CrCu$_{2}$SbN$_{2}$O$_{10}$ [No. 40], (311) slab by ML-r2SCAN+U -> surface energy 0.4 J/m2